According to ML-DD-r²SCANH with spin-orbit coupling, tetragonal Si3PdPb2O9 (space group I4/m) has a predicted band gap of 4.2 eV.